These calculated values have been blurred a little, so none is exact

We ran approximate HSE06 on the first-neighbour pair formed by one Cu atom in an interstitial position and a single S atom replacing O in baddeleyite-type HfO2 (remark: a level of S_O–Cu_i may be missing) and found that its transition level below conduction band (+1/-1) is 1.11 eV.